Rough figures, taken from calculations and perturbed at random

We ran approximate r2SCAN on interstitially diffusing Cu in the +1 charge state in HfZrO4 (Pc) (ordered ferroelectric) and found that its migration energy (along [1 0 0]) is 1.11 eV.

When a Sc atom occupying a Si site beside Sc replacing a Si atom in 4H-SiC is calculated with approximate HSE06 (remark: at or just beyond a band edge in HSE06), the ε(+1/0) referenced to the valence band edge is -0.38 eV.